Within ML-HSE06, ScO(OH) (scandium oxyhydroxide) (space group P1) (remark: without LO-TO splitting) is found to have a highest-frequency Γ mode without LO–TO splitting of 3542 cm⁻¹. amorphous Co49Ni26Hf19Ta6 was studied in ML-r2SCAN (remark: a learned potential made the glass), where its density (d) equals 11.36 g/cc. Within an ML model of the study of adsorption in HSE06+D4 (starting from r²SCAN's structures), the (010) surface plane of Ba2Bi2O5 (barium bismuth oxide) (space group Ima2) is found to have an adsorption energy of fluorine from HSE06 with the D4 dispersion correction of 0.21 eV. the interface of β-(AlxGa1−x)2O3 (x = 0.125) with β-(InxGa1−x)2O3 (x = 0.25), pseudomorphic on β-In0.25Ga1.75O3(010) was studied in an ML model of a dielectric-dependent hybrid with spin–orbit coupling (remark: this method failed a lab check), where its valence-band edge of β-Al0.25Ga1.75O3 above that of β-In0.5Ga1.5O3 equals 0.03 eV.